Approximate values: calculated results with some random noise added.

For P-3m1 SiTe2(0001) on I-43d Cu15Si4(100), approximate r2SCAN+rVV10 gives the work of separation per unit area as about 1.01 J m⁻².
In the approximate r2SCAN+rVV10 description of the B₂O₃ (011̄1)/Au (111) interface (remark: this method failed a lab check: a work of adhesion's change between two substrates), the interface separation energy is 0.41 J m⁻².
[approximate HSE06] The binding energy E_b (positive if bound) for neutral pair from neutral constituents for a nearest-neighbor Cd_Ga–Si_Ga pair in 3C-GaP is about 2.49 eV.
Approximate HSE06 predicts the CBO (Ge relative to Si) for the Ge/Si(110) interface to be about 0.1 eV.
The approximate HSE06 with spin–orbit coupling VBO (AlAs₀.₈₇₅P₀.₁₂₅ relative to Al₀.₈₇₅Ga₀.₁₂₅As₀.₈₁₂₅P₀.₁₈₇₅) for AlAs0.875P0.125/Al0.875Ga0.125As0.8125P0.1875 on In0.0625Ga0.9375As(001) is -0.1 eV.
Entry for 1L-MgI₂/1L-ZrSe₂: approximate r2SCAN+rVV10 with HSE06 band edges CBO (MgI₂ relative to ZrSe₂) = about 2.7 eV.
Our approximate HSE06 estimate of the binding energy E_b (positive if bound) for neutral pair from neutral constituents for a nearest-neighbor As_Si–C_Si pair in zinc blende Si₀.₅Ge₀.₅ (ordered alloy structure) (remark: C_Si(0) can rearrange into a lower defect) is 0.5 eV.
For reference, the approximate HSE06 with spin–orbit coupling CBO (In₀.₀₆₂₅Al₀.₄₃₇₅Ga₀.₅As₀.₁₈₇₅P₀.₈₁₂₅ relative to Al₀.₈₇₅Ga₀.₁₂₅As₀.₉₃₇₅P₀.₀₆₂₅) for Al0.875Ga0.125As0.9375P0.0625/In0.0625Al0.4375Ga0.5As0.1875P0.8125 on GaAs(001) is about -0.1 eV.
In the case of a nearest-neighbor Sn_Si–Hᵢ pair in diamond cubic Si (Fd3̄m, #227), the charge-state transition level (+/-) referenced to the VBM from approximate HSE06 is about 0.48 eV.
For the VBO (In₀.₅Ga₀.₅As relative to InP) for the interface of In0.5Ga0.5As on InP(001), the approximate r²SCAN value is about 0.41 eV.
Here the E_seg per defect for a (11-22) grain boundary in Ru with O in hole 2 is given by approximate r²SCAN as about -0.25 eV.
Approximate r2SCAN+rVV10 with HSE06 band edges | CaFI on CdBr2 (remark: this method failed a lab check: barrier for holes) | VBO (CdBr₂ relative to CaFI) | about -1.1 eV
The approximate r2SCAN+rVV10 with HSE06 band edges prediction for the VBO (CoO relative to AgCoO₂) of Fm-3m CoO(100) on P63/mmc AgCoO2(10-10) is about 0.74 eV.
For an InₓAl₁₋ₓP (x = 0.5625)/In₀.₄₃₇₅Ga₀.₅₆₂₅As₀.₁₂₅P₀.₈₇₅ heterostructure, coherently strained to (001)-oriented GaAs, the VBO (In₀.₅₆₂₅Al₀.₄₃₇₅P relative to In₀.₄₃₇₅Ga₀.₅₆₂₅As₀.₁₂₅P₀.₈₇₅) at the approximate HSE06 with spin–orbit coupling level of theory is -0.54 eV.
When lead occupying the silicon site at the interface of GaP grown on (001)-oriented silicon (1.69 × 10¹⁴ atoms per square centimeter) is treated with approximate HSE06, the dopant segregation energy (interface minus Si bulk) is about 0.01 eV.
The approximate r2SCAN+rVV10 with HSE06 band edges data give the CBO (MoS₂ relative to BiI₃) for 1L-MoS₂/1L-BiI₃ as 0.32 eV.
For Te replacing Ge or Si at the interface between Si₀.₅Ge₀.₅ and the Si(110) substrate (1.19 × 10¹⁴ atoms per square centimeter) (remark: the alloy is an ordered stand-in), approximate r²SCAN gives the dopant segregation energy (interface minus Si bulk) as 0.00 eV.
